Formula	Symmetry	Case	Method	Remark	Result
Sc5Ag6 (2 0 1) surface	#65	-	ML-RPBE	-	RPBE ΔE_ads(*H) -0.72 eV
Ba2BiSbO6(10-14) covered by Ag(111)	-	-	ML-r2SCAN+rVV10 with HSE06 band edges	this method failed a lab check	n-type Schottky barrier height 1.06 eV
Y2Cr3S12	#2	-	ML-r²SCAN	-	effective mass (holes) 4.2 m_e
BaF2(111)/BeSe(110) interface	-	-	ML-r2SCAN+rVV10 with HSE06 band edges	-	band offset VBM(BaF2) − VBM(BeSe) -4.56 eV
RbNa2Al4Hf6N13	#1	-	ML-r²SCAN	-	estimated VBM–CBM gap 2.40 eV
CuZn on BP(001)	-	-	ML-r²SCAN	-	interfacial energy σ 1.25 J/m^2
ZrVSi on AlGaN2(0001)	-	-	ML-r2SCAN with HSE06 band edges	this method failed a lab check	n-type Schottky barrier height 0.90 eV
SrMgSi14N20	#182	silicon interstitial, in the growth environment that most promotes this defect	ML-r2SCAN with HSE06 band edges	further charges may be stable	ΔH_f (E_F = E_VBM + E_g/2) 3.84 eV